These calculated values have been blurred a little, so none is exact

approximate HSE06 gives a complex of a Ga_Hf substitution and nitrogen at an oxygen site in Hf0.5Zr0.5O2 in hafnia's polar orthorhombic form, with Hf and Zr in alternate (001) planes a ε(+3/+2) referenced to the valence band edge of 2.01 eV.

approximate HSE06 predicts that substitutional Sc on the Mg sublattice next to a missing O atom in rock-salt MgO has a ε(+1/0) referenced to the valence band edge of 5.3 eV.